Learned estimates of DFT results (not first-principles results)

[ML-r2SCAN+rVV10] Sn2PbSe3 in P-3m1: transverse sound speed = 2.13 km/s
[ML-DFT-r2SCAN] Pt2MgAg3Sn4 in P6/mmm: transverse sound speed = 1.52 km/s